Formula & Space group & System & Functional & Coherences' conductivity κ$_{C}$ as a percentage of total lattice thermal conductivity \\
\hline
CuLi$_{2}$O$_{2}$ & Immm, #71 & 300 K & ML-r2SCAN meta-GGA & 1 \\
GaLaBa$_{2}$S$_{5}$ & Cmc2$_{1}$, #36 & 300 K & ML-r²SCAN+rVV10 & 8 \\
Zr$_{3}$InN$_{5}$ & Pm, #6 & 300 K & ML-r2SCAN meta-GGA & 8 \\
perovskite RhSmO$_{3}$ & - & 300 K & ML-r2SCAN meta-GGA & 5 \\
RaMnVTeO8 & P213 & at 300 K & ML-r²SCAN+U & 15 \\
SnAlNaP$_{2}$ & Pnma, #62 & 300 K & ML-r²SCAN+rVV10 & 5 \\
NaBC$_{4}$O$_{8}$ & Cmcm, #63 & 300 K & ML-r2SCAN meta-GGA & 21 \\
Ba4Sc2In2Te5S5 & Cmc21 & at 300 K & ML-r²SCAN+rVV10 & 11 \\
Ga$_{2}$PtCaO$_{5}$ & P2$_{1}$/m, #11 & 300 K & ML-r2SCAN meta-GGA & 4 \\
ReTl$_{3}$FrCl$_{8}$ & P1, #1 & 300 K & ML-r²SCAN+rVV10 & 35 \\
Sm$_3$AlO$_6$ & Cmc2$_1$ & absolute temperature 300 K & ML-r2SCAN meta-GGA & 8 \\
HfRbCsS$_{3}$ & C2/m, #12 & 300 K & ML-r²SCAN+rVV10 & 17 \\
AuGa5Se8 & P-42m & at 300 K & ML-r²SCAN+rVV10 & 10 \\
Mg2ScCr3S8 & R-3m & at 300 K & ML-r2SCAN meta-GGA & 2 \\
Co$_{2}$SrO$_{4}$ & R3m, #160 & 300 K & ML-r²SCAN+U & 4 \\
ZnAl2Te4 & I-4 & at 300 K & ML-r²SCAN+rVV10 & 1 \\
MgBa$_{2}$Sb$_{2}$ & Cmc2$_{1}$, #36 & 300 K & ML-r²SCAN+rVV10 & 4 \\
YGdSb$_{2}$O$_{8}$ & I$\bar{4}$m2, #119 & 300 K & ML-r2SCAN meta-GGA & 4 \\
NbRhCa$_{2}$O$_{6}$ & Fm$\bar{3}$m, #225 & 300 K & ML-r2SCAN meta-GGA & 11 \\
ordered BaZn$_{0.5}$Hg$_{0.5}$Cr$_{2}$O$_{8}$ & Cm, #8 & 300 K & ML-r²SCAN+U & 39 \\
CaSr2MgSi2O8 & P-3m1 & at 300 K & ML-r2SCAN meta-GGA & 23 \\
RhScBe$_{2}$S$_{5}$ & Cmc2$_{1}$, #36 & 300 K & ML-r²SCAN+rVV10 & 1 \\
CaSr$_{2}$H$_{6}$ & C2, #5 & 300 K & ML-r2SCAN meta-GGA & 4 \\
PbRb$_{4}$O$_{4}$ & P$\bar{1}$, #2 & 300 K & ML-r2SCAN meta-GGA & 33 \\
ZrAl$_{2}$BaO$_{6}$ & I4/mmm, #139 & 300 K & ML-r2SCAN meta-GGA & 10 \\
NbLuO$_{4}$ & C2/c, #15 & 300 K & ML-r2SCAN meta-GGA & 9 \\
VMg$_{2}$O$_{4}$Cl & Pbcm, #57 & 300 K & ML-r2SCAN meta-GGA & 14 \\
Mg$_{5}$Sr$_{3}$O$_{8}$ & C2, #5 & 300 K & ML-r²SCAN+U & 17 \\
Bi$_{2}$Al$_{3}$LuBa$_{6}$O$_{15}$ & Cmc2$_{1}$, #36 & 300 K & ML-r2SCAN meta-GGA & 36 \\
Bi$_{2}$Y$_{2}$SmClO$_{7}$ & P$\bar{1}$, #2 & 300 K & ML-r2SCAN meta-GGA & 20 \\
Gd3MnAlTe7 & P63 & at 300 K & ML-r2SCAN meta-GGA & 16 \\
La3BiO3 & C2/m & at 300 K & ML-r2SCAN meta-GGA & 9 \\